Estimated by a model fitted to DFT

[ML-HSE06] InGaZnO4 (P2/m), O atom occupying a Zn site next to the O vacancy, an ordered alloy: binding energy associated with O_Zn(+1) + v_O(+2) → O_Zn–v_O(+3) = 0.43 eV
[estimated HSE06] α-Al2O3 (R-3c), Y substituting for Al with one K atom in place of a host Al atom as its nearest neighbour: binding energy with pair and constituents neutral = 0.58 eV
[estimated HSE06] wurtzite GaN, boron replacing a gallium atom paired with interstitial chromium: reaction energy gain for B_Ga(0) + Cr_i(+3) → B_Ga–Cr_i(+3) = 1.28 eV
[ML-predicted HSE06] zinc-blende InP, complex of Hf on the In site and a Li atom occupying an In site (remark: shallow levels aren't counted): 0/-1 thermodynamic level (from VBM) = 0.12 eV